Within ML-r²SCAN, K$_{2}$NaTl$_{3}$Cr$_{3}$O$_{12}$ (space group P3m1) is found to have a G of 13.5 GPa.
CdSn$_{2}$As$_{2}$ (space group I4$_{1}$/amd) was studied in ML-r²SCAN, where its G equals 19.8 GPa.